Machine-learning estimates for real and hypothetical materials:

ML-r2SCAN+rVV10 with HSE06 band edges run on CdS (10-10) (P6_3mc)/GdAlO3 (001) (Pnma) heterointerface (remark: 4f levels left out) finished: hole barrier from CdS into GdAlO3 = 1.46 eV
ML-r2SCAN+rVV10 with HSE06 band edges run on Bi2Al4O9 (100) (Pbam)/CuInS2 (103) (I-42d) heterointerface, fit 2 finished: hole barrier from Bi2Al4O9 into CuInS2 = -1.66 eV
ML-r2SCAN+rVV10 with HSE06 band edges run on RbAgO (110) (I4/mmm)/ThOS (001) (P4/nmm) heterointerface finished: hole barrier from RbAgO into ThOS = 1.08 eV
ML-r2SCAN+rVV10 with HSE06 band edges run on NiO (100) (Fm-3m)/ZrSiO4 (100) (I4_1/amd) heterointerface finished: hole barrier from NiO into ZrSiO4 = 2.24 eV
ML-r2SCAN+rVV10 with HSE06 band edges run on P-3m1 MgBr2(0001) on R-3m KErTe2(0001) (remark: 4f levels left out) finished: hole barrier from MgBr2 into KErTe2 = -5.69 eV
ML-r2SCAN+rVV10 with HSE06 band edges run on Fm-3m YN(100) on P21 Te2O5(001) finished: hole barrier from YN into Te2O5 = 2.37 eV
ML-r2SCAN+rVV10 with HSE06 band edges run on LuNiSb (110) (F-43m)/CaZrO3 (001) (Pnma) heterointerface finished: hole barrier from LuNiSb into CaZrO3 = 4.35 eV
ML-r2SCAN+rVV10 with HSE06 band edges run on BN (110) (F-43m)/La2GeI2 (0001) (R-3m) heterointerface finished: hole barrier from BN into La2GeI2 = -2.71 eV
ML-r2SCAN+rVV10 with HSE06 band edges run on YN (100) (Fm-3m)/MoO3 (100) (Pnma) heterointerface finished: hole barrier from YN into MoO3 = 2.53 eV
ML-r2SCAN+rVV10 with HSE06 band edges run on Ba2ZnN2 (001) (I4/mmm)/SrZrO3 (010) (Pnma) heterointerface finished: hole barrier from Ba2ZnN2 into SrZrO3 = 1.80 eV
ML-r2SCAN+rVV10 with HSE06 band edges run on Fm-3m Na2Se(111) on Fm-3m NaCl(100) finished: hole barrier from Na2Se into NaCl = 2.76 eV
ML-r2SCAN+rVV10 with HSE06 band edges run on 4H SiC (11-20)/InAs (110) (F-43m) heterointerface finished: hole barrier from SiC into InAs = -0.84 eV
ML-r2SCAN+rVV10 with HSE06 band edges run on ZnGeN2 (010) (Pna2_1)/ZrO2 (110) (Pca2_1) heterointerface finished: hole barrier from ZnGeN2 into ZrO2 = 1.64 eV
ML-r2SCAN+rVV10 with HSE06 band edges run on CdCl2 (0001) (R-3m)/Cs2S (001) (Pnma) heterointerface finished: hole barrier from CdCl2 into Cs2S = -4.29 eV
ML-r2SCAN+rVV10 with HSE06 band edges run on ZnS (110) (F-43m)/CsCl (110) (Pm-3m) heterointerface finished: hole barrier from ZnS into CsCl = 1.53 eV
ML-r2SCAN+rVV10 with HSE06 band edges run on P3121 Se(10-10) on Fm-3m PbSe(100) finished: hole barrier from Se into PbSe = -0.84 eV